{"compound": "MgTi6HgS12", "space_group": "Cm", "method": "ML-r2SCAN meta-GGA", "estimated band gap [eV]": 0.0}
{"compound": "LaHf7Nb3Al", "space_group": "P-3", "method": "ML-r2SCAN meta-GGA", "estimated band gap [eV]": 0.0}
{"compound": "MgZn2In4Se9", "space_group": "P1", "method": "ML-r2SCAN+rVV10", "estimated band gap [eV]": 1.5}
{"compound": "La2AgAlB9", "space_group": "I4/mmm", "method": "ML-r2SCAN meta-GGA", "estimated band gap [eV]": 0.0}
{"compound": "Tc2Hg2MoO11", "space_group": "P2/c", "method": "ML-r2SCAN+rVV10", "estimated band gap [eV]": 1.7}
{"compound": "Sc4Rh2CuAu", "space_group": "R-3m", "method": "ML-r2SCAN meta-GGA", "estimated band gap [eV]": 0.0}
{"compound": "H4Al2P", "space_group": "Pnma", "method": "ML-DFT-LDA", "estimated band gap [eV]": 2.2}
{"compound": "SnZnO3", "space_group": "P63/mmc", "method": "ML-r2SCAN meta-GGA", "estimated band gap [eV]": 1.6}
{"compound": "SrRh2GeAs", "space_group": "I4mm", "method": "ML-r2SCAN meta-GGA", "estimated band gap [eV]": 0.0}
{"compound": "YCuHg30Ga8S24", "space_group": "Cm", "method": "ML-r2SCAN+rVV10", "estimated band gap [eV]": 0.0}
{"compound": "Sb5H12C10S9O3", "space_group": "P21/c", "method": "ML-r2SCANh", "estimated band gap [eV]": 2.4}
{"compound": "AgOsO3", "space_group": "F-43m", "method": "ML-r2SCAN meta-GGA", "estimated band gap [eV]": 0.0}
{"compound": "LuOF", "space_group": "P41", "method": "ML-r2SCAN meta-GGA", "estimated band gap [eV]": 5.5}
{"compound": "CaNi3Zn6", "space_group": "R3m", "method": "ML-r2SCAN meta-GGA", "estimated band gap [eV]": 0.0}
{"compound": "SbBr5 (antimony pentabromide)", "space_group": "P63/mmc", "method": "ML-r2SCAN+D4", "estimated band gap [eV]": 1.0}
{"compound": "La9In15GaSn12Ir", "space_group": "P-3m1", "method": "ML-r2SCAN meta-GGA", "estimated band gap [eV]": 0.0}